Output of a DFT surrogate for materials that may not exist

[ML-r2SCAN] monoclinic AgLa₃₁Se₃₂S₁₆(100) surface in C2/m: surface energy per unit area = 0.54 J/m2
[ML-r2SCAN] melt-quenched amorphous HfSbTeSe (atomic ratio Hf:Sb:Te:Se = 43:12:11:34) (remark: a learned potential made the glass): static relative permittivity = 20.3
[ML-HSE06] B3 ZnO, Zn-site Ge (GeZn) (remark: further charges may be stable): (1+/0) thermodynamic transition level above the valence band edge = 2.39 eV
[ML-r2SCAN] melt-quenched amorphous Bi₃₄Pb₇.₅O₅₈.₅ (remark: a learned potential made the glass): static relative permittivity = 23.5
[ML-HSE06] BaAu2SnSe3S in P1, F on S's site (remark: further charges may be stable): (1+/0) thermodynamic transition level above the valence band edge = 0.49 eV
[ML-r2SCAN] orthorhombic BaAu in Cmcm: ρ(300 K) = 31.1 μΩ·cm
[ML-r²SCAN+U] tetragonal SrY₂Cu₂Si₃O₁₂ in I4₁/acd, neutral O vacancy (VO), O-rich chemical potentials: energy of formation = 4.35 eV
[ML-HSE06] tetragonal SrGa₂Se₄(100) surface in I422, from the bulk band edges: ionization potential = 6.61 eV
[ML-r²SCAN+rVV10] Nb(110) on KBr(110) (rock salt structure) (remark: this method failed a lab check): work of separation = 0.54 J/m2
[ML-r²SCAN+rVV10] melt-quenched amorphous Si–Ti–O–N (33.8 at.% Si, 4.6 at.% Ti, 31.4 at.% O and 30.2 at.% N) (remark: a learned potential made the glass): mass per unit volume = 2.86 g cm⁻³
[ML-r2SCAN] monoclinic BaB₄O₆F₂ in Cc: shear modulus of elasticity = 23.3 GPa
[an ML model of a dielectric-dependent hybrid+SOC] BiGaO3/LaAlO3 on LSAT(001) (remark: this method failed a lab check): VBO (BiGaO₃ relative to LaAlO₃) = 1.02 eV